Within an ML model of a dielectric-dependent hybrid+SOC, the BaxCa1−xHfO3 (x = 0.5)/SrxCa1−xHfO3 (x = 0.5) interface, pseudomorphic on Sr0.5Pb0.5Zr0.5Sn0.5O3(001) (remark: this method failed a lab check) is found to have a conduction band lineup (Sr0.5Ca0.5HfO3 measured from Ba0.5Ca0.5HfO3) of 0.41 eV.
Within ML-r²SCAN, a neutral O vacancy in SrCr2O4 in Pnma (O-rich) is found to have an energy of formation of 5.62 eV.
Ni2Si3 in C2/c was studied in ML-r²SCAN, where its heat of formation equals -0.34 eV per atom.
amorphous bismuth aluminum boron oxynitride (Bi0.63Al0.28B0.09O0.659N0.561) was studied in ML-r²SCAN+rVV10 (remark: a learned potential made the glass), where its modulus of elasticity equals 64 GPa.